These calculated values have been blurred a little, so none is exact

formula & space group & case & method & result \\
\hline
diamond cubic elemental silicon & - & complex of a B substitutional and a P substitutional & approximate HSE & E_bind for neutral defects (energy cost of separating the pair) 1.15 eV \\
rutile SnO2 & P42/mnm & Ga on Sn's site next to Zn on Sn's site & approximate HSE & E_bind for (Ga_{Sn}–Zn_{Sn})′′′ formed from Ga_{Sn}′ + Zn_{Sn}′′ (energy cost of separating the pair) -0.55 eV \\